{"compound": "Zn₃Mo/a-ZrO₂", "method": "ML-DFT (r2SCAN)", "remark": "a learned potential made the glass; this method failed a lab check", "effective work function (EWF) [eV]": 3.91}